Estimates for ideal, clean interfaces

## ZnS(0001)A [P6_3mc] covered by NiTe2(0001) [P-3m1]
ML-r²SCAN+rVV10 results
remark: this method failed a lab check: work of separation
ideal work of separation: 0.3 J m-2

## LaZn5(10-10) [P6/mmm] covered by SrMg(100) [Pm-3m]
ML-r²SCAN+rVV10 results
ideal work of separation: 2.1 J m-2

## CaSnO3(100) [Pnma] covered by LiBr(100) [Fm-3m]
ML-r²SCAN+rVV10 results
ideal work of separation: 0.7 J m-2

## ScPt(110) [Pm-3m] covered by V2GaC(0001) [P6_3/mmc]
ML-r²SCAN+rVV10 results
ideal work of separation: 3.6 J m-2

## V2C(110) (ζ-Fe2N structure)–Pt3Sn(111) interface
ML-r²SCAN+rVV10 results
remark: this method has passed no lab check, and failed one on pairs that react
ideal work of separation: 4 J m-2

## LaNbO4(22-1) [C2/c] covered by Cs2TeBr6(111) [Fm-3m]
ML-r²SCAN+rVV10 results
ideal work of separation: 0.4 J m-2

## F-43m YNiSb(110) on I-42d AgAlSe2(101)
ML-r²SCAN+rVV10 results
ideal work of separation: 1.5 J m-2

## NiAs(10-10) [P6_3/mmc] covered by ZrSiSe(001) [P4/nmm]
ML-r²SCAN+rVV10 results
ideal work of separation: 0.5 J m-2